# A fitted model's guesses

Q: What does ML-r2SCAN+rVV10 give for the tin (100)–palladium silicide (11−21) interface (remark: this method failed a lab check)?
A: The reversible work per unit area to separate the interface into two free surfaces is 1.82 J/m^2.

Q: What does ML-r2SCAN+rVV10 give for AgMg(110) on Y2Si2O7(111) (thortveitite structure) (remark: this method failed a lab check)?
A: The reversible work per unit area to separate the interface into two free surfaces is 0.89 J/m^2.

Task: estimate the ML-r2SCAN+rVV10 result for the tantalum (110)–titanium carbide (110) interface (remark: this method failed a lab check).
Answer: reversible work per unit area to separate the interface into two free surfaces 5.56 J/m^2

Q: What does ML-r2SCAN+rVV10 give for the aluminum (001)–sodium oxide (110) interface (remark: this method failed a lab check)?
A: The reversible work per unit area to separate the interface into two free surfaces is 1.43 J/m^2.

Task: estimate the ML-r2SCAN+rVV10 result for the strontium (111)–magnesium fluoride (110) interface (remark: this method failed a lab check).
Answer: reversible work per unit area to separate the interface into two free surfaces 0.73 J/m^2

Q: What does ML-r2SCAN+rVV10 give for the aluminum (111)–yttrium orthosilicate (−111) interface (remark: this method failed a lab check)?
A: The reversible work per unit area to separate the interface into two free surfaces is 1.02 J/m^2.

Q: What does ML-r2SCAN+rVV10 give for NiAl(110) on Al2O3(0001) (corundum structure) (remark: this method failed a lab check)?
A: The reversible work per unit area to separate the interface into two free surfaces is 1.28 J/m^2.

Task: estimate the ML-r2SCAN+rVV10 result for the nickel monoaluminide (110)–TiAl-terminated Ti3AlC (001) interface (remark: this method failed a lab check).
Answer: reversible work per unit area to separate the interface into two free surfaces 2.93 J/m^2